{"compound": "silicon lanthanum zirconium oxynitride glass (La/(Si+La+Zr) = 0.16, Zr/(Si+La+Zr) = 0.06, N/(N+O) = 0.65)", "method": "ML-DFT (r2SCAN)", "remark": "a learned potential made the glass", "static dielectric constant": 11.8}
{"compound": "gallium lutetium oxynitride glass (Lu/(Ga+Lu) = 0.41, N/(N+O) = 0.51)", "method": "ML-DFT (r2SCAN)", "remark": "a learned potential made the glass", "static dielectric constant": 15.7}
{"compound": "Hf0.75Ta0.22Si0.03O2.11 glass", "method": "ML-DFT (r2SCAN)", "remark": "a learned potential made the glass", "static dielectric constant": 18.5}
{"compound": "amorphous Si61La23B16 oxide", "method": "ML-DFT (r2SCAN)", "remark": "a learned potential made the glass", "static dielectric constant": 7.8}
{"compound": "In0.67Ga0.13Al0.1Te0.1O1.55 glass", "method": "ML-DFT (r2SCAN)", "remark": "a learned potential made the glass", "static dielectric constant": 15.2}
{"compound": "amorphous W oxynitride with 45% N", "method": "ML-DFT (r2SCAN)", "remark": "a learned potential made the glass", "static dielectric constant": 17.8}
{"compound": "La0.59Si0.16Al0.16Hf0.09O1.63 glass", "method": "ML-DFT (r2SCAN)", "remark": "a learned potential made the glass", "static dielectric constant": 18.8}
{"compound": "Hf0.37Ta0.27Zr0.26La0.1O2.08 glass", "method": "ML-DFT (r2SCAN)", "remark": "a learned potential made the glass", "static dielectric constant": 20.9}
{"compound": "tantalum tellurium scandium oxynitride glass (Te/(Ta+Te+Sc) = 0.28, Sc/(Ta+Te+Sc) = 0.13, N/(N+O) = 0.27)", "method": "ML-DFT (r2SCAN)", "remark": "a learned potential made the glass", "static dielectric constant": 22.3}
{"compound": "Ge0.39Te0.28S0.2Se0.13 glass", "method": "ML-DFT (r2SCAN)", "remark": "a learned potential made the glass", "static dielectric constant": 16.2}
{"compound": "Ga0.89Zn0.11O1.45 glass", "method": "ML-DFT (r2SCAN)", "remark": "a learned potential made the glass", "static dielectric constant": 11.3}
{"compound": "Si0.61Al0.3Ca0.09O1.76 glass", "method": "ML-DFT (r2SCAN)", "remark": "a learned potential made the glass", "static dielectric constant": 5.51}
{"compound": "amorphous Ni63Co37 at 2.821 g/cm³", "method": "ML-DFT (r2SCAN)", "remark": "a learned potential made the glass", "static dielectric constant": 15.3}
{"compound": "Te0.54Si0.33Ge0.13 glass", "method": "ML-DFT (r2SCAN)", "remark": "a learned potential made the glass", "static dielectric constant": 13.3}
{"compound": "Te0.87Nb0.13O2.06 glass", "method": "ML-DFT (r2SCAN)", "remark": "a learned potential made the glass", "static dielectric constant": 25.7}
{"compound": "amorphous Hf40La33Al18Y9 oxide", "method": "ML-DFT (r2SCAN)", "remark": "a learned potential made the glass", "static dielectric constant": 19.5}
{"compound": "Ta0.76P0.13Zr0.11O2.45 glass", "method": "ML-DFT (r2SCAN)", "remark": "a learned potential made the glass", "static dielectric constant": 16.4}
{"compound": "amorphous La/Nb-doped SiO2 (12 cation % La and 4 cation % Nb)", "method": "ML-DFT (r2SCAN)", "remark": "a learned potential made the glass", "static dielectric constant": 5.81}
{"compound": "La0.62N0.24H0.14 glass (2.378 g/cm3)", "method": "ML-DFT (r2SCAN)", "remark": "a learned potential made the glass", "static dielectric constant": 18.5}
{"compound": "silicon-carbon-nitrogen-hydrogen glass (35 at.% Si, 13 at.% C, 5 at.% N and 47 at.% H, 2.214 g/cm3)", "method": "ML-DFT (r2SCAN)", "remark": "a learned potential made the glass", "static dielectric constant": 8.5}
{"compound": "amorphous Se25In40Te35", "method": "ML-DFT (r2SCAN)", "remark": "a learned potential made the glass", "static dielectric constant": 20.1}
{"compound": "K0.75Te0.14Se0.07Bi0.04 glass", "method": "ML-DFT (r2SCAN)", "remark": "a learned potential made the glass", "static dielectric constant": 12.9}
{"compound": "amorphous Mg53Ga47 oxide", "method": "ML-DFT (r2SCAN)", "remark": "a learned potential made the glass", "static dielectric constant": 10.8}
{"compound": "amorphous Ta51Si49 oxynitride with 13% N", "method": "ML-DFT (r2SCAN)", "remark": "a learned potential made the glass", "static dielectric constant": 10.1}
{"compound": "Se0.54Si0.18As0.16Te0.12 glass", "method": "ML-DFT (r2SCAN)", "remark": "a learned potential made the glass", "static dielectric constant": 8.7}
{"compound": "Hf0.42La0.35Zr0.16Si0.07O1.82 glass", "method": "ML-DFT (r2SCAN)", "remark": "a learned potential made the glass", "static dielectric constant": 20.9}
{"compound": "amorphous Zr41Ta38Ti21 oxide", "method": "ML-DFT (r2SCAN)", "remark": "a learned potential made the glass", "static dielectric constant": 22.3}
{"compound": "aluminum lanthanum boron oxynitride glass (La/(Al+La+B) = 0.29, B/(Al+La+B) = 0.04, N/(N+O) = 0.42)", "method": "ML-DFT (r2SCAN)", "remark": "a learned potential made the glass", "static dielectric constant": 15.2}
{"compound": "Zr0.46Ga0.26Ti0.15W0.13O2 glass", "method": "ML-DFT (r2SCAN)", "remark": "a learned potential made the glass", "static dielectric constant": 18.6}
{"compound": "Zr0.52La0.28Hf0.2O1.86 glass", "method": "ML-DFT (r2SCAN)", "remark": "a learned potential made the glass", "static dielectric constant": 23.5}
{"compound": "tantalum silicon boron oxynitride glass (Si/(Ta+Si+B) = 0.31, B/(Ta+Si+B) = 0.15, N/(N+O) = 0.47)", "method": "ML-DFT (r2SCAN)", "remark": "a learned potential made the glass", "static dielectric constant": 14.6}
{"compound": "amorphous Y60P40 oxynitride with 28% N", "method": "ML-DFT (r2SCAN)", "remark": "a learned potential made the glass", "static dielectric constant": 14.0}